Q: What does an ML model of the study of adsorption in HSE06+D4 (starting from r²SCAN's structures) give for the (001) surface of La5GeTe4 (I4/m)?
A: The adsorption energy of O by HSE06+D4 is -1.42 eV.